Estimates, from a fitted model

# ML-estimated elastic constant C12 [GPa]; ML-estimated linear expansion coefficient [10⁻⁶/K]; ML-estimated Debye temperature [K]; ML-estimated room-temperature thermal conductivity [W/(m K)]; ML-estimated Young's modulus [gigapascals]
Gd3Co29Si4Br10, 61 15.3 277 4.1 90
InSc, 55 16.6 264 31 79
BaCsF15Mg3Sr3, 33.7 19.5 346 1.4 73
Au3Zr (space group P63/mmc), 128 12.1 221 30 140
K0.25Cs0.75Cl, 8.8 44.9 171 0.75 23
Zn2P3H3PbO9, 36.4 14.6 335 1.4 64
Nb3Te1.2Se0.8, 85 10.1 272 7.9 130
Cu0.78Pt0.22, 149 13.7 309 160 160